Surrogate-model predictions

monoclinic ZrO2 (space group P21/c), C on O's site next to interstitial O / ML-estimated HSE (remark: shallow levels aren't counted) / (-2/0) level relative to the valence band maximum: 3.73 eV